Learned estimates of DFT results (not simulated directly):

Pt₇Cl₅O₂Sb in P2₁ / ML-r2SCAN+rVV10 / modulus of rigidity: 16.2 GPa
La₂BN₃ in C2/c / ML-r2SCANh / high-frequency dielectric constant: 6.49